Estimated by a model fitted to DFT

Formula & Theory & Remark & Work of separation [J/m²] \\
\hline
film of hexagonal LaZn$_{5}$ (10-10) on monoclinic LaVO$_{4}$ (010) & ML-r²SCAN+rVV10 & this method failed a lab check: work of separation & 1.44 \\
film of tetragonal Y$_{2}$BiO$_{2}$ (001) on orthorhombic CaSnO$_{3}$ (010) & ML-r²SCAN+rVV10 & this method failed a lab check: work of separation & 3.28 \\
film of tetragonal Mo$_{5}$Si$_{3}$ (110) on tetragonal SrZnF$_{4}$ (112) & ML-r²SCAN+rVV10 & this method failed a lab check: work of separation & 1.29 \\
P4/nmm HfSiS(001) on I4/mcm Ta5Ge3(110) & ML-r²SCAN+rVV10 & - & 1.98 \\
Pbcn Mo2C(010) on I4/mcm Ta5Si3(110) & ML-r²SCAN+rVV10 & - & 5.72 \\
film of cubic Co$_{2}$MnSn (111) on cubic GaN (111)A & ML-r²SCAN+rVV10 & this method failed a lab check: work of separation & 3.77 \\
film of tetragonal PbClF (001) on orthorhombic Sb$_{2}$Se$_{3}$ (101) & ML-r²SCAN+rVV10 & - & 0.21 \\
film of tetragonal Ni$_{3}$P (100) on cubic CoSi (100) & ML-r²SCAN+rVV10 & - & 3.61 \\
film of tetragonal Ti$_{5}$Si$_{4}$ (001) on tetragonal Ba$_{2}$Nb$_{5}$O$_{9}$ (001) & ML-r²SCAN+rVV10 & - & 2.01 \\
film of hexagonal NbSi$_{2}$ (10-10) on orthorhombic Sr$_{2}$Ta$_{2}$O$_{7}$ (010) & ML-r²SCAN+rVV10 & this method failed a lab check: work of separation & 1.08 \\
film of cubic Na (110) on hexagonal WN (0001) & ML-r²SCAN+rVV10 & - & 2.86 \\
P4/mmm NbIr(100) on P4/mcc TaTe4(110) & ML-r²SCAN+rVV10 & - & 2.37 \\
film of cubic Ti$_{3}$AlC (110) on trigonal Ta$_{2}$N (11-2-1) & ML-r²SCAN+rVV10 & - & 4.35 \\
film of orthorhombic YGe$_{3}$ (010) on hexagonal Ti$_{5}$Si$_{3}$ (10-10) & ML-r²SCAN+rVV10 & - & 3.32 \\
film of rhombohedral NaYS$_{2}$ (10-14) on cubic LiCl (100) & ML-r²SCAN+rVV10 & - & 0.37 \\
Pm-3m ScPt3(100) on Pm-3m SrTiO3(110) & ML-r²SCAN+rVV10 & this method failed a lab check: work of separation & 1.75 \\
film of tetragonal LaOF (100) on cubic Ca$_{2}$Nb$_{2}$O$_{7}$ (110) & ML-r²SCAN+rVV10 & - & 1.09 \\
film of cubic NiSi$_{2}$ (111) on orthorhombic Y$_{4}$C$_{5}$ (110) & ML-r²SCAN+rVV10 & - & 2.26 \\
film of cubic LiTl (100) on hexagonal CdBr$_{2}$ (0001) [4H polytype] & ML-r²SCAN+rVV10 & this method failed a lab check: work of separation & 0.6 \\
film of tetragonal MnPt (001) on hexagonal Ru$_{2}$B$_{3}$ (10-12) & ML-r²SCAN+rVV10 & - & 4.53 \\
Nb (110) on a N-terminated Ta$_{2}$N (11−21) substrate & ML-r²SCAN+rVV10 & this method has passed no lab check, and failed one on pairs that react & 3.83 \\
Pm-3n Nb3Pt(110) on Fm-3m Li2Se(110) & ML-r²SCAN+rVV10 & this method failed a lab check: work of separation & 1.51 \\
film of cubic YH$_{2}$ (110) on rhombohedral InF$_{3}$ (10-14) & ML-r²SCAN+rVV10 & this method failed a lab check: work of separation & 3.11 \\
Cd(0001) on NbN(001) (rock salt structure) & ML-r²SCAN+rVV10 & this method has passed no lab check, and failed one on pairs that react & 1.11 \\
film of tetragonal Ba$_{2}$ZrS$_{4}$ (101) on cubic RbBr (100) & ML-r²SCAN+rVV10 & - & 0.3 \\
film of cubic Li (100) on tetragonal Zr$_{3}$Te (100) & ML-r²SCAN+rVV10 & - & 1.54 \\
Immm Ti3B4(001) on Fm-3m PbTe(110) & ML-r²SCAN+rVV10 & this method failed a lab check: work of separation & 1.5 \\
film of hexagonal TaSi$_{2}$ (0001) on cubic ScPt (111) & ML-r²SCAN+rVV10 & - & 3.6 \\
film of cubic PdCu$_{3}$ (111) on orthorhombic HfGe$_{2}$ (010) & ML-r²SCAN+rVV10 & - & 3.06 \\
Ag (111) on an YAlO$_{3}$ (100) substrate & ML-r²SCAN+rVV10 & this method failed a lab check: a work of adhesion's change between two substrates & 0.9 \\
W (110) on a SrSnO$_{3}$ (001) substrate & ML-r²SCAN+rVV10 & this method failed a lab check: a work of adhesion's change between two substrates & 3.22 \\
film of tetragonal FePt (001) on tetragonal Ba$_{2}$ZnN$_{2}$ (101) & ML-r²SCAN+rVV10 & this method failed a lab check: work of separation & 0.59 \\